Rough figures, taken from calculations and perturbed at random

- Hf1 O4 Zr1 in Pc, monoclinic, defect pair of a La atom occupying a Zr lattice site and a Ga atom occupying a Hf lattice site, long-range-ordered alloy: approximate DFT-HSE06 (remark: the host may rearrange around Ga_Hf–La_Zr(0); the host may rearrange around Ga_Hf(+1); the host may rearrange around La_Zr(+2)) binding energy (positive if they attract) (Fermi level at the host's own trapped hole's level) 1.29 eV
- HfO2 in Pca21, Al on Hf's site next to Si on Hf's site: approximate DFT-HSE06 (remark: the host may rearrange around Al_Hf–Si_Hf(+1); the host may rearrange around Al_Hf–Si_Hf(+2)) transition level below conduction band (+2/+1) 5.57 eV
- 4H-SiC, defect pair of a vacancy on the Si sublattice and a N atom occupying a C lattice site: approximate DFT-HSE06 (remark: N_C–v_Si can rearrange into a lower defect; v_Si(-4) may not be converged; v_Si can rearrange into a lower defect) binding energy (positive if they attract) (N_C(+1) + v_Si(-4) → N_C–v_Si(-3)) 3.53 eV
- low quartz (SiO2), defect pair of a vacancy on the Si sublattice and a Ge atom occupying a Si lattice site: approximate DFT-HSE06 (remark: Ge_Si–v_Si can rearrange into a lower defect) binding energy (positive if they attract) (between neutral defects) 0.24 eV
- alpha-Al2O3, defect pair of a vacancy on the Al sublattice and a N atom occupying an O lattice site: approximate DFT-HSE06 (remark: N_O–v_Al can rearrange into a lower defect; N_O(+4) may not be converged; v_Al(+3) can rearrange into a lower defect; the host may rearrange around v_Al(+3); v_Al can rearrange into a lower defect) binding energy (positive if they attract) (Fermi level at the valence band's top) 5.22 eV
- monoclinic Ga2O3, defect pair of a Mg atom occupying a Ga lattice site and an In atom occupying a Ga lattice site: approximate DFT-HSE06 transition level above valence band (0/-1) 1.03 eV
- wurtzite GaN in P63mc, C on N's site next to Cd on Ga's site: approximate DFT-HSE06 binding energy (positive if they attract) (between neutral defects) 0.66 eV
- 2H-MoS2 in P63/mmc, hexagonal, defect pair of a Re atom occupying a Mo lattice site and a P atom occupying a S lattice site: approximate DFT-HSE06 (remark: the donor level of Re_Mo is probably too deep) binding energy (positive if they attract) (P_S(-1) + Re_Mo(+1) → P_S–Re_Mo(0)) 0.26 eV
- monoclinic ZrO2, defect pair of a Si atom occupying a Zr lattice site and a La atom occupying a Zr lattice site: approximate DFT-HSE06 binding energy (positive if they attract) (La_Zr(-1) + Si_Zr(+1) → La_Zr–Si_Zr(0)) 1.32 eV
- AlN in P63mc, La migration by the interstitial mechanism, wurtzite, charge +3: approximate DFT-r2SCAN (remark: In r2SCAN a form with the displaced host atom further from the guest, or the host further rearranged, lies up to 1.0 eV below the lowest compact form) migration barrier (within the (0 0 1) plane) 1.44 eV